# Properties predicted by machine learning for real and hypothetical materials (not simulated directly)

With ML-r2SCAN with HSE06 band edges, we obtain for the Hf/Ge (111) interface (remark: this method failed a lab check) an n-SBH of 0.5 eV.
Calculations on a SnAm<sub>3</sub>O(110) slab (Pm-3m, no. 221) with ML-r2SCAN+rVV10 yield an E<sub>surf</sub> of 1.1 J/m².
Calculations on C<sub>20</sub>H<sub>16</sub>Cd<sub>2</sub>La<sub>10</sub>O<sub>16</sub> (P-1, no. 2) with ML-r2SCAN+rVV10 yield a CBM effective mass of 6 m_e.
Calculations on a WZr<sub>2</sub>N<sub>4</sub>(001) slab (P2<sub>1</sub>/m, no. 11) with ML-r2SCAN yield an electron work function of 4.5 eV.
Calculations on a GaAuHf(210) slab (F-43m, no. 216) with ML-r2SCAN yield an ionization energy of 4.2 eV.
Calculations on BaAs<sub>2</sub>F<sub>12</sub> (P-1, no. 2) with ML-r2SCAN yield a CBM effective mass of 0.9 m_e.
With ML-r2SCAN+rVV10 with HSE06 band edges, we obtain for the MgO (110)/CuAu (101) interface an n-SBH of 3.4 eV.
Calculations on Li2CuP4O12 (P-1) with ML-r2SCAN yield a CBM effective mass of 34 m_e.
Calculations on the ZnWO<sub>4</sub> (010)/Sn (100) interface with ML-r2SCAN+rVV10 with HSE06 band edges yield an n-SBH of 0.6 eV.
Calculations on PdPt4S5 (P42/m) (temperature: 300) with ML-r2SCAN yield a directionally averaged lattice thermal conductivity κ<sub>l</sub> at 300 K for a monoisotopic composition (Peierls–Boltzmann equation, r2SCAN) of 37 W m-1 K-1.
With an ML model of a dielectric-dependent hybrid + SOC, we obtain for the junction between SrZrO<sub>3</sub> and PbTiO<sub>3</sub> on PbZrO<sub>3</sub>(001) (remark: this method failed a lab check) a CBO (PbTiO<sub>3</sub> relative to SrZrO<sub>3</sub>) of -2.1 eV.
Calculations on amorphous In33W26Sn21Al20 oxide with ML-r2SCAN+rVV10 (remark: a learned potential made the glass) yield an energy of formation of -2.2 eV atom⁻¹.
With ML-r2SCAN with HSE06 band edges, we obtain for arsenic on the selenium site in Cd<sub>4</sub>OSe<sub>3</sub> (Pmn2<sub>1</sub>, no. 31) (in the growth that favours it most) (remark: further charges may be stable) a formation energy for E<sub>F</sub> in the middle of the band gap of 1.3 eV.
With ML-r2SCAN+rVV10 with HSE06 band edges, we obtain for a ScPdSb (110) (F-43m)/ScVO<sub>4</sub> (101) (I4<sub>1</sub>/amd) stack a VBO (ScPdSb relative to ScVO<sub>4</sub>) of 4.0 eV.
With ML-r2SCAN with hybrid band edges, we obtain for amorphous Al<sub>0.6</sub>B<sub>0.4</sub>O<sub>1.5</sub> deposited on GaN (remark: a learned potential made the glass; this method failed a lab check) a conduction band discontinuity (barrier for electrons) of 3.5 eV.
Calculations on an AlLaTeO<sub>6</sub>(10-12) slab (P-31c, no. 163) with an ML model of the study of adsorption in HSE06+D4 (starting from r2SCAN's structures) yield a hydrogen adsorption energy E<sub>ads</sub> at the HSE06-D4 level of -1.4 eV.
With ML-HSE06, we obtain for PtAuIn2 (P4/mmm) an estimated bandgap energy of 0.0 eV.
With ML-r2SCAN, we obtain for the LuSi/diamond (111) interface a γ<sub>int</sub> of 3.1 J/m².
Calculations on a tellurium-on-magnesium antisite defect in Mg<sub>2</sub>La<sub>2</sub>Te<sub>5</sub> (P4<sub>2</sub>/nmc, no. 137) (in the growth that favours it most) with ML-r2SCAN with HSE06 band edges (remark: further charges may be stable) yield a formation energy for E<sub>F</sub> in the middle of the band gap of 1.3 eV.
Calculations on a Tc<sub>4</sub>ScAs<sub>2</sub>(110) slab (P4<sub>2</sub>/mnm, no. 136) with ML-r2SCAN yield an electron work function of 4.0 eV.
With ML-r2SCAN, we obtain for the Ba_Nd + Nd_Ba antisite pair in MnNd<sub>2</sub>BaS<sub>5</sub> (I4/mcm, no. 140) (charge: 0) an energy cost of swapping two nearby atoms of 1.4 eV.
Calculations on V<sub>2</sub>NiSe<sub>2</sub>O<sub>10</sub> (P-1, no. 2) with ML-r2SCAN+U yield a CBM effective mass of 5 m_e.
Calculations on C<sub>8</sub>H<sub>6</sub>N<sub>4</sub>O<sub>8</sub> (C2/c, no. 15) with ML-TASK yield an estimated bandgap energy of 3.2 eV.
Calculations on arsenic on the sulfur site in ZnS (F-43m, no. 216) (in the growth that favours it most) with ML-r2SCAN with HSE06 band edges (remark: further charges may be stable) yield a formation energy for E<sub>F</sub> in the middle of the band gap of 0.7 eV.